Estimated by a model fitted to DFT

Compound & Space group & Case & Method & Remark & Result \\
\hline
HfO2 & Pca21 & Mo on Hf's site next to interstitial vanadium (V, which isn't a vacancy) & ML-HSE06 & shallow levels aren't counted & trap level E$_{t}$ − E$_{v}$ (2-/3-) 5.04 eV \\
wurtzite GaN & - & Al on Ga's site next to Ta on Ga's site & estimated HSE06 & shallow levels aren't counted & transition level above valence band (+1/0) 2.98 eV \\
α-Al2O3 & - & nearest-neighbour configuration of one Si atom in place of a host Al atom and the K-on-Al substitution & ML-HSE06 & shallow levels aren't counted & +1/0 ionization level above the VBM 1.34 eV \\
HfZrO4 & Pc & P atom occupying an O site paired with Sc on the Zr site, an ordered alloy & ML-estimated HSE06 & shallow levels aren't counted & transition level above valence band (+6/+4) 1.53 eV \\